Estimates for ideal, clean interfaces

With ML-estimated r2SCAN+rVV10, we obtain for ZrC(100) [Fm-3m] covered by Hf3Te2(001) [I4/mmm] a work of separation per unit area of 0.5 J/m².
Calculations on BaF2(111) [Fm-3m] covered by TiSi(001) [Pnma] with ML-estimated r2SCAN+rVV10 (remark: this method failed a lab check: work of separation) yield a work of separation per unit area of 1 J/m².
With ML-estimated r2SCAN+rVV10, we obtain for Ta3B2(111) [P4/mbm] covered by Ti2AlC(0001) [P63/mmc] a work of separation per unit area of 4.8 J/m².
With ML-estimated r2SCAN+rVV10, we obtain for InGaN2(100) [Pmc21] [wurtzite (11-20)] covered by ThSiO4(110) [I41/amd] a work of separation per unit area of 1 J/m².